Fe₄NdLa₇Sb₁₂ (#35); ML-r²SCAN+rVV10; E_f: -0.94 eV atom⁻¹
Sn₃Be₄TiS₁₂ (#74); ML-HSE06 hybrid DFT; predicted E_gap: 1.20 eV
Mg₂Si₂SbP₃ (#5); ML-G0W0 with spin-orbit coupling; predicted E_gap: 1.87 eV
ZrGaAcBaO₆ (#7); ML-r2SCAN meta-GGA; E_f: -3.24 eV atom⁻¹
ZnCo₈Y₃ (#65); ML-r2SCAN meta-GGA; Drude plasma frequency: 2.92 eV
Ru2Be2Rh (I4/mmm); ML-r2SCAN meta-GGA; modulus of rigidity: 133 GPa
Cs2PrScTe4 (Pmma); ML-r2SCAN meta-GGA; K0: 27.9 GPa
ZnNb₃N (#148), (011̄2)-oriented surface; ML-r2SCAN meta-GGA; work function Φ: 3.83 eV
NiCo₃V₁₂ (#47); ML-r2SCAN meta-GGA; predicted E_gap: 0.00 eV
(Y₀.₆Ga₀.₂Al₀.₂)₂O₃ glass; an ML model of a learned potential; volumetric mass density: 4.58 g/cm³
Cu (111) bonded to CaO (001); ML-r²SCAN+rVV10 (remark: this method failed a lab check); ideal work of separation (W_sep): 0.86 J/m²
ZnAg₂F₄ (#178); ML-r²SCAN+U (remark: without LO-TO splitting); highest optical phonon frequency at Γ: 457 cm^-1
Ca₂In on top of SiGe (001); ML-r2SCAN meta-GGA; interfacial energy γ: -0.26 J/m²
CuSe₃I (#53); ML-r²SCAN+rVV10; average electron effective mass: 0.88 m_0
BiAg₁₂NbRa₂₄ (#155); ML-r2SCAN meta-GGA; modulus of rigidity: 6.5 GPa
SrB₃Br₁₂ (#176); ML-r2SCAN meta-GGA; predicted E_gap: 0.00 eV